Machine-learning estimates, not calculations

Cmcm LaRh(010) on R-3c LaAlO3(01-12)
functional: estimated r2SCAN+rVV10
remark: this method failed a lab check: work of separation
interface separation energy: 1.4 J/m²

NdHg(110) deposited on hexagonal NbN(10-11)
functional: estimated r2SCAN+rVV10
interface separation energy: 2.7 J/m²

LaPb3(111) deposited on BaTe2(101)
functional: estimated r2SCAN+rVV10
remark: this method failed a lab check: work of separation
interface separation energy: 1.1 J/m²

MgS(100) deposited on cubic BN(100)
functional: estimated r2SCAN+rVV10
interface separation energy: 2.2 J/m²